Surrogate-model predictions (not simulated directly).

ML-r2SCAN+rVV10 run on Zn₂TeS(11-20) (#156), from the bulk band edges finished: IP = 5.04 eV